compound & space group & case & method & result \\
\hline
orthorhombic Ga15Hg7Se15S14 & #59 & T = 300 K & ML-DFT-r2SCAN & lattice thermal conductivity 1.05 W/m·K \\
(001)-oriented orthorhombic HBrO3 surface & #19 & - & ML-r²SCAN+rVV10 & E − E_VBM of occupied surface states 0.159 eV \\
trigonal BiBaIrO6 & #163 & T = 300 K & ML-DFT-r2SCAN & median group velocity of heat-carrying phonons 1.90 km s⁻¹ \\
monoclinic KZr5S8 & #12 & - & ML-r²SCAN+rVV10 & D(E_F) 0.403 per eV per atom \\
trigonal Pt2Ta3 & #164 & neutral vacant platinum site, platinum-rich environment & ML-DFT-r2SCAN & unrelaxed E_form 3.32 eV \\
InTe(100) on Tl(10-10) & - & - & ML-r²SCAN+rVV10 & shortest interatomic distance across the interface 3.11 Å \\
tetragonal La2NaAu2 & #127 & - & ML-DFT-r2SCAN & hyperbolic window width 0.000 eV \\
tetragonal La2RuInC & #123 & - & ML-DFT-r2SCAN & Q_LSP (−ε′/ε″) at 633 nm 0.30 \\